Estimates for ideal, clean interfaces

silicon nitride (10-10) (P6_3/m) covered by cobalt aluminide (110) (Pm-3m)
functional: surrogate r2SCAN+rVV10
remark: this method failed a lab check: work of separation
work of separation: 2.6 J/m²

cerium(111)/anti-rutile-structured dititanium nitride (110)
functional: surrogate r2SCAN+rVV10
remark: this method has passed no lab check, and failed one on pairs that react
work of separation: 2.9 J/m²

diniobium carbide (100) (Pnma) covered by cobalt(111) (Fm-3m)
functional: surrogate r2SCAN+rVV10
work of separation: 3.4 J/m²

tungsten mononitride (10-12) (P-6m2) covered by iron platinum (100) (P4/mmm)
functional: surrogate r2SCAN+rVV10
work of separation: 4.5 J/m²

P21/c NdSe2(100) on F-43m GaAs(110)
functional: surrogate r2SCAN+rVV10
work of separation: 0.5 J/m²

niobium arsenide (001) (I4_1md) covered by nickel monosilicide (011) (Pnma)
functional: surrogate r2SCAN+rVV10
work of separation: 4.1 J/m²

lanthanum oxytelluride (101) (I4/mmm) covered by tantalum hemicarbide (0001) (P-3m1)
functional: surrogate r2SCAN+rVV10
remark: this method failed a lab check: work of separation
work of separation: 0.8 J/m²

dinickel silicide (101) (Pnma) covered by Co2MnSn(111) (Fm-3m)
functional: surrogate r2SCAN+rVV10
work of separation: 4.4 J/m²